Values estimated by a neural network for materials that may not exist (not simulated directly)

Q: What does ML-r²SCAN give for Ba₂Cd₆MgGa (No. 51)?
A: The interband ε2 (3 eV) is 9.3.

Q: What does ML-r²SCAN give for Ca₂Mg₃Ir (No. 194)?
A: The interband ε2 (3 eV) is 7.56.

Task: estimate the ML-r²SCAN result for Au2TiAl (P63/mmc).
Answer: interband ε2 (3 eV) 15.7

Q: What does ML-r²SCAN give for IrPd9Sn2 (P4/mmm)?
A: The interband ε2 (3 eV) is 12.3.

Task: estimate the ML-r²SCAN result for TaPd2Sn (P63/mmc).
Answer: interband ε2 (3 eV) 18.1

Q: What does ML-r²SCAN give for La3SiB3Sb2N3 (R3m)?
A: The interband ε2 (3 eV) is 9.5.

Task: estimate the ML-r²SCAN result for MoCr₄Al (No. 216).
Answer: interband ε2 (3 eV) 23.9

Q: What does ML-r²SCAN give for Ba₂AuPd₄P₃ (No. 115)?
A: The interband ε2 (3 eV) is 8.4.

Q: What does ML-r2SCAN+rVV10 give for Sb₄PTe₂S (No. 10)?
A: The interband ε2 (3 eV) is 12.9.

Task: estimate the ML-r²SCAN result for Ba₃SrCa₃Mg₉Zn₄ (No. 74).
Answer: interband ε2 (3 eV) 5.31

Task: estimate the ML-r²SCAN result for FeRuGaGe (No. 216).
Answer: interband ε2 (3 eV) 12.5

Q: What does ML-r²SCAN give for HfFeRh₄Ga₂ (No. 25)?
A: The interband ε2 (3 eV) is 19.8.